# Surrogate-model predictions for materials that may not exist

When triclinic Al2FeSSe3 (space group P1, no. 1) is calculated with ML-r2SCAN+rVV10 (remark: without LO-TO splitting), the highest optical phonon frequency at Γ is 425 cm-1.

When orthorhombic Br3F6K (space group Cmmm, no. 65) is calculated with ML-DFT-r2SCAN, the estimated bandgap is 2.0 eV.

We ran ML-DD-r2SCANH with spin-orbit coupling on monoclinic Au3LaO6 (space group C2/m, no. 12) and found that its estimated bandgap is 3.1 eV.

We ran ML-DFT-r2SCAN on paired F-on-Si and Si-on-F antisites in rhombohedral F6PbSi (space group R-3m, no. 166) (charge: 0) and found that its formation energy of a pair of neighbouring anti-site defects is 10.0 eV.

We ran an ML model of the study of adsorption in HSE06+D4 (starting from r2SCAN's structures) on the (101) surface of tetragonal CaGaInPd2 (space group P4/nmm, no. 129) and found that its O* adsorption energy ΔE_ads (hybrid DFT, HSE06+D4) is -0.8 eV.

We ran ML-r2SCAN+rVV10 on the (110) surface of monoclinic Rb2Se5Si2 (space group C2/c, no. 15) and found that its VBM depth below vacuum is 5.0 eV.

When amorphous Ge29Si33Te38 is calculated with ML-r2SCAN+rVV10 (remark: a learned potential made the glass), the dens. is 4.6 g/cm³.

We ran ML-DFT-r2SCAN on amorphous Al82Sb10In8 oxide (remark: a learned potential made the glass) and found that its εs is 10.

When triclinic Au5GaSn4 (space group P1, no. 1) is calculated with ML-DFT-r2SCAN, the ρ(300 K) is 24 uOhm cm.

We ran ML-r2SCAN+rVV10 on a two-layer CoCl2 slab (remark: this method failed a lab check) and found that its work of adhesion (Wad) is 0.21 J/m^2.

When an In_Sn center in tetragonal Cu2Se4SnZn (space group I-4, no. 82) is calculated with ML-DFT-HSE06 (remark: further charges may be stable), the transition level ε(-/0) measured from the VBM is 0.0 eV.

When U(HNO3)2 (space group P-3m1) is calculated with ML-r2SCAN+rVV10, the estimated bandgap is 2.2 eV.

When rhombohedral HInO2 (space group R-3, no. 148) is calculated with ML-DFT-HSE06, the estimated bandgap is 3.7 eV.

When tetragonal As2GeS (space group I4/m, no. 87) is calculated with ML-DFT-HSE06, the estimated bandgap is 1.1 eV.

When trigonal MgPt2Zn2Zr (space group P-3m1, no. 164) is calculated with ML-DFT-r2SCAN, the ρ(300 K) is 22 uOhm cm.

We ran ML-DFT-r2SCAN on the (010) surface of orthorhombic ordered Ti0.5Hf0.5Ir (space group Cmcm, no. 63) and found that its surface energy γ is 2.1 J/m^2.